- Al2Zr2Mo3 (C2/m): ML-r2SCAN mean sound speed 3.54 km/s
- AgZn16Ge15O48 (P1): ML-r2SCAN cell volume per atom 10.9 A^3/atom
- Cu3Zn5 (Cmmm): ML-r2SCAN average interband ε₂ between 800 and 2500 nm 3.2
- BiAs4P6Se19 (Ibam): ML-r²SCAN+rVV10 transverse sound velocity 1.29 km/s